Properties predicted by machine learning for possibly hypothetical materials

V4WRu5 (P4/mmm) was studied in ML-r2SCAN, where its intensity reflection coefficient at 650 nm equals 60.1 %. Within ML-r2SCAN, Sn4Zr3V (Pmm2) is found to have an intensity reflection coefficient at 650 nm of 50.6 %. Within ML-r2SCAN, PtIn2Te5 (Pmma) is found to have an intensity reflection coefficient at 650 nm of 48.7 %. Within ML-r2SCAN, LaZn2GaSc (I4mm) is found to have an intensity reflection coefficient at 650 nm of 54.6 %. La3Zn2 (Immm) was studied in ML-r2SCAN, where its intensity reflection coefficient at 650 nm equals 64.3 %. Within ML-r2SCAN, Ba2Ag2GePt3 (C2) is found to have an intensity reflection coefficient at 650 nm of 47.1 %. Within ML-r2SCAN, LaCa2PdN (lanthanum calcium palladium nitride) (P4/mmm) is found to have an intensity reflection coefficient at 650 nm of 27.6 %. Within ML-r2SCAN, Bi2FeIn intermetallic (Fm-3m) is found to have an intensity reflection coefficient at 650 nm of 65.7 %. Within ML-r2SCAN, Mg6ZnK2 intermetallic (P-62m) is found to have an intensity reflection coefficient at 650 nm of 78.5 %. MgRh4B6 (magnesium rhodium boride) (I-42m) was studied in ML-r2SCAN, where its intensity reflection coefficient at 650 nm equals 47.9 %. Nb5Ta4Mn (P-421c) was studied in ML-r2SCAN, where its intensity reflection coefficient at 650 nm equals 59.8 %. TiTa4W5 intermetallic (P4/mmm) was studied in ML-r2SCAN, where its intensity reflection coefficient at 650 nm equals 53.8 %. Y4Te3Se (R-3m) was studied in ML-r2SCAN+rVV10, where its intensity reflection coefficient at 650 nm equals 57.1 %. Within ML-r2SCAN, Zr6Ge2Si (P-62m) is found to have an intensity reflection coefficient at 650 nm of 61.1 %. Within ML-r2SCAN, Hf5Al3N (hafnium aluminum nitride) (P63/mcm) is found to have an intensity reflection coefficient at 650 nm of 52.3 %. La6ZrSn intermetallic (Fmmm) was studied in ML-r2SCAN, where its intensity reflection coefficient at 650 nm equals 66.8 %. GdLaRh4In2 intermetallic (P-6m2) was studied in ML-r2SCAN, where its intensity reflection coefficient at 650 nm equals 57.8 %. Within ML-r2SCAN, NiGa4 intermetallic (P-421c) is found to have an intensity reflection coefficient at 650 nm of 68.4 %. SrCu5Ga2 (Immm) was studied in ML-r2SCAN, where its intensity reflection coefficient at 650 nm equals 79.7 %. Within ML-r2SCAN, Ta5Al3C (tantalum aluminum carbide) (P63/mcm) is found to have an intensity reflection coefficient at 650 nm of 55.1 %. Within ML-r2SCAN, Sr2Ag2Sb3 (strontium silver antimonide) (Cmcm) is found to have an intensity reflection coefficient at 650 nm of 42.6 %. Ti2SbTe6 (C2/m) was studied in ML-r2SCAN+rVV10, where its intensity reflection coefficient at 650 nm equals 38.9 %. Within ML-r2SCAN, CaLaCdCo intermetallic (F-43m) is found to have an intensity reflection coefficient at 650 nm of 56.1 %. Within ML-r2SCAN, Ga4Si (gallium silicide) (I4/m) is found to have an intensity reflection coefficient at 650 nm of 90.7 %. Pt2P (P4/nmm) was studied in ML-r2SCAN, where its intensity reflection coefficient at 650 nm equals 55.3 %. LuCuP2 (lutetium copper phosphide) (P4/nmm) was studied in ML-r2SCAN, where its intensity reflection coefficient at 650 nm equals 49.4 %. Within ML-r2SCAN, Ta3Rh (P4/mmm) is found to have an intensity reflection coefficient at 650 nm of 65.2 %. Within ML-r2SCAN, Zn15Si4 (zinc silicide) (I-43d) is found to have an intensity reflection coefficient at 650 nm of 73.4 %. Within ML-r2SCAN, Zr3Pd4P3 (zirconium palladium phosphide) (Pnma) is found to have an intensity reflection coefficient at 650 nm of 51.5 %. Within ML-r2SCAN, YTi2Al5 intermetallic (Immm) is found to have an intensity reflection coefficient at 650 nm of 54.8 %. VNS (P21/c) was studied in ML-r2SCAN+rVV10, where its intensity reflection coefficient at 650 nm equals 46.6 %. Within ML-r2SCAN, Ga2NiZn intermetallic (P4mm) is found to have an intensity reflection coefficient at 650 nm of 63.3 %.